Crystal	Theory	Remark	Mass density ρm [g/cc]
amorphous Ge38Sb8Te16S38 (at.%)	ML-r2SCAN+rVV10	a learned potential made the glass	4.3
amorphous Ta45Nb19B36 (at.%)	ML-r²SCAN	a learned potential made the glass	12.3
amorphous Ga42Sn41In11Zn6 oxide	ML-r2SCAN+rVV10	a learned potential made the glass	6.1
amorphous Al39Ti39Si22 oxide	ML-r2SCAN+rVV10	a learned potential made the glass	3.2
amorphous Sn39Si34Ga27 oxide	ML-r2SCAN+rVV10	a learned potential made the glass	4.7
amorphous (SnO2)0.564(ZrO2)0.331(In2O3)0.105	ML-r2SCAN+rVV10	a learned potential made the glass	6.3
amorphous K51Ca49 oxide	ML-r2SCAN+rVV10	a learned potential made the glass	2.9
amorphous Sb15Te46Se39 (at.%)	ML-r2SCAN+rVV10	a learned potential made the glass	5.4